Task: estimate the ML-HSE result for the (001) surface of barium magnesium oxide BaMgO2 [Cc] (from the bulk band edges).
Answer: ionization energy 5.15 eV

Q: What does ML-HSE give for the (01-12) surface of manganese indium tin oxide MnIn2SnO6 [R3] (from the bulk band edges)?
A: The ionization energy is 5.98 eV.

Task: estimate the ML-r²SCAN+rVV10 result for the (001) surface of NaLiS3 [P-1] (from the bulk band edges).
Answer: ionization energy 4.46 eV

Task: estimate the ML-r²SCAN+U result for the (-111) surface of calcium manganese tin oxide Ca8Mn3SnO16 [P1] (from the bulk band edges).
Answer: ionization energy 5.46 eV

Task: estimate the ML-r²SCAN result for the (101) Rb2CrSb4Se2S6 surface [Ibam] (from the bulk band edges).
Answer: ionization energy 4.21 eV

Q: What does ML-HSE give for the (20-1) La2AsSe2 surface [C2/m] (from the bulk band edges)?
A: The ionization energy is 4.77 eV.

Q: What does ML-HSE give for the (010) surface of strontium zinc sulfide SrZn15S16 [Pc] (from the bulk band edges)?
A: The ionization energy is 6.40 eV.

Q: What does ML-r²SCAN give for the (111) surface of Rb2B12H12 (rubidium dodecahydro-closo-dodecaborate) [Fm-3] (from the bulk band edges)?
A: The ionization energy is 7.17 eV.